Estimates from a network trained on simulations

AlGaAs2 (001)/LaPd5 interface / ML-r²SCAN / interface energy: -0.10 J/m²
GaAsSb (Sb content 87.5%)/In0.25Al0.75As0.875Sb0.125 interface on GaAs(001) / ML-HSE06 with spin–orbit coupling (remark: this method failed a lab check) / electron barrier from the first layer into the second: -0.05 eV
triclinic C24H18N6O2 (space group P-1), (011) facet, from the bulk band edges / ML-HSE06 / ionization energy: 5.91 eV
ZnCdSe (Zn content 25%)/InGaAs (In content 75%) interface on MgS0.3125Te0.6875(001) / ML-HSE06 with spin–orbit coupling (remark: this method failed a lab check) / electron barrier from the first layer into the second: -0.41 eV
orthorhombic barium palladium arsenide (BaPdAs2) (space group Cmcm), (110) facet / ML-r²SCAN / surface energy: 0.66 J/m2
hexagonal intermetallic La2NbNi3Be12 (space group P6/mmm) / ML-r²SCAN / phonon-limited resistivity at 300 K: 27.9 μΩ cm
glassy Ge42S27Se21Ga10 / ML-HSE06 (remark: a learned potential made the glass) / predicted gap without tail states: 1.94 eV
film of fcc Pt (111) on cubic CrN (100) / ML-r2SCAN+rVV10 with HSE06 band edges (remark: this method failed a lab check) / electron barrier: 0.51 eV
tetragonal intermetallic Au2HgZn2 (space group I4/mmm), Zn_Hg + Hg_Zn antisite pair, charge: 0 / ML-r2SCAN+rVV10 / energy to exchange two nearby atoms: 0.31 eV
film of orthorhombic ZrGe2 (010) on columbite MgNb2O6 (010) / ML-r2SCAN+rVV10 with HSE06 band edges (remark: this method failed a lab check) / electron barrier: 0.74 eV
B11H11N3S2 (space group P-1) / ML-r2SCAN+rVV10 / mean electron mass: 4.6 m_e
GaAsSb (Sb content 43.75%)/InAlAs (In content 87.5%) interface on GaAs(110) / ML-HSE06 with spin–orbit coupling (remark: this method failed a lab check) / electron barrier from the first layer into the second: -0.46 eV
tetragonal In15La6PS3Se20 (space group P-42m) / ML-HSE06 / predicted band gap: 0.70 eV
monoclinic Ca3Ge3Hf2O15Sn (space group C2/c) / ML-r²SCAN / static permittivity: 18.0
monoclinic IN2Sr2Tl (space group P21/m), (210) facet, from the bulk band edges / ML-HSE06 / ionization energy: 4.32 eV
Os(0001) on Zr-ended SrZrO3(101) (orthorhombic perovskite structure) / ML-r2SCAN+rVV10 (remark: this method failed a lab check) / work of separation: 1.61 J/m²
cubic HoTl (110) grown on hexagonal perovskite Ba5Nb4O15 (0001) / ML-r2SCAN+rVV10 (remark: this method failed a lab check) / work of separation: 1.75 J/m²
glassy S65As19Sb16 / ML-r2SCAN+D3 (remark: a learned potential made the glass) / formation energy: -0.10 eV/atom
Ta (110) on MgWO4 (010) (wolframite structure) / ML-r2SCAN+rVV10 (remark: this method failed a lab check) / work of separation: 1.58 J/m²
VPt2 on Ge(111) / ML-r2SCAN with HSE06 band edges (remark: this method failed a lab check) / electron barrier: 0.72 eV
orthorhombic manganese iron silicide (MnFeSi5) (space group Imma), neutral vacant Fe site, Fe-rich / ML-r²SCAN / defect formation energy: 2.91 eV
monoclinic As2Be3Na4S9 (space group P21) / ML-r2SCAN+rVV10 / mean lattice thermal conductivity with one isotope of each element at 300 K by the Boltzmann equation in r2SCAN: 0.81 W/(m K)
monoclinic rubidium strontium cadmium fluoride (RbSrCdF5) (space group C2/c) / ML-r2SCAN+rVV10 / hole mass: 5.7 m_e
bixbyite O3Tm2, vacant O site / ML-DD-RSH-CAM (remark: further charges may be stable; 4f levels left out) / transition level above valence band (+1/0): 5.17 eV
glassy TeO2-Bi2O3-Ta2O5-TiO2 (17.8 mol% Bi2O3, 13.8 mol% Ta2O5 and 7.9 mol% TiO2, balance TeO2) / ML-r²SCAN (remark: a learned potential made the glass) / static dielectric constant: 24.0
orthorhombic intermetallic CaPdAl4 (space group Cmcm), (110) facet / ML-r²SCAN / work function: 3.51 eV
Cs2MgSiTe4 (space group I-42m) / ML-r2SCAN+rVV10 / hole mass: 1.05 m_e
Zn2HfSi (space group Cmcm), (132) surface / ML-r²SCAN / work function: 4.35 eV
Sb2S6O21 (space group P-1) / ML-r2SCAN+rVV10 / hole mass: 10.1 m_e
cubic tantalum niobium iron germanide (TaNb2Fe3Ge3) (space group F-43m), (110) facet / ML-r2SCAN+rVV10 / work function: 4.34 eV
hexagonal rubidium nitride (RbN9) (space group P63/mmc), (0001) facet / ML-r²SCAN / surface energy: 0.10 J/m2
amorphous W55Zr45 oxide / ML-r2SCAN with HSE06's shift (remark: a learned potential made the glass; this method failed a lab check) / predicted Tauc gap: 4.18 eV